| compound | symmetry | functional | plasma energy [eV] |
|---|---|---|---|
| Li2Ni3Ga4Ge | P-4m2 | ML-r²SCAN | 5.29 |
| In4Bi3 | Fmmm | ML-r2SCAN+rVV10 | 6.85 |
| TbNi2Ge2 | C2/m | ML-r²SCAN | 4.57 |
| Zr5Ru4Au | P4/mmm | ML-r²SCAN | 3.85 |
| FeCo2Ni3 | P21/m | ML-r²SCAN | 6.08 |
| Sc12Nb4In9Mo2C9 | Imm2 | ML-r²SCAN | 2.21 |
| Ca2Pd4Ge3Si | P-4m2 | ML-r²SCAN | 5.13 |
| TiNb5Ni3Au3 | P-4m2 | ML-r²SCAN | 3.24 |
| SrCu2Sn2 | P4/nmm | ML-r²SCAN | 5.47 |
| Ta3NbS2 | P4mm | ML-r2SCAN+rVV10 | 3.79 |
| SmTa26C27 | Cm | ML-r²SCAN | 4.60 |
| MoPt2 | Immm | ML-r²SCAN | 6.05 |